Learned estimates of DFT results for possibly hypothetical materials (not simulated directly).

Q: What does ML-r2SCAN and r2SCAN+rVV10 give for K3 S4 Ta1 in No. 217?
A: The static dielectric constant is 7.4.

Q: What does ML-r2SCAN+U, with HSE06's ε∞ give for Cd2 Ni3 O24 Ta6 Zn4 in No. 7?
A: The static dielectric constant is 30.9.

Task: estimate the ML-r2SCAN and r2SCAN+rVV10 result for bowieite (rhodium sesquisulfide).
Answer: static dielectric constant 22.0

Task: estimate the ML-r2SCAN and r2SCAN+rVV10 result for Li3 P3 Rb6 S14 in No. 70.
Answer: static dielectric constant 6.8